# Surrogate-model predictions (not first-principles results)

rhombohedral MoS2(0001) covered by LaB6(111); ML-r2SCAN+rVV10 (remark: this method failed a lab check); work of separation 0.47 J/m²
Li4ThAl3Te7 in P-3m1, #164; ML-r²SCAN; mean electron mass 0.58 electron masses
In2CoS in P4/mmm, (110) surface; ML-r²SCAN; surface energy 0.46 J/m²
Ba2SnO3 in Pnma, #62, vacancy-mediated Ba self-diffusion, ion charge: 3, path: the easiest; ML-r2SCAN on a learned potential's paths; migration barrier 1.08 eV